Machine-learning estimates for real and hypothetical materials (not first-principles results)

Calculations on cubic antiperovskite Ca3PN (100) deposited on α-BiTaO4 (100), coincidence cell 2 with ML-r2SCAN+rVV10 (remark: this method failed a lab check) yield a W_sep of 1.97 J/m^2.

Calculations on P-421c Pd4Se(001) on Fm-3m KH(110) with ML-r2SCAN+rVV10 (remark: this method failed a lab check) yield a W_sep of 1.77 J/m^2.

Calculations on tetragonal PrOI (001) deposited on Mo3S (110) (I-42m) with ML-r2SCAN+rVV10 (remark: this method failed a lab check) yield a W_sep of 0.55 J/m^2.

Calculations on Fm-3m K2PtCl6(111) on F-43m ScAuSn(110), fit 2 with ML-r2SCAN+rVV10 (remark: this method failed a lab check) yield a W_sep of 1.08 J/m^2.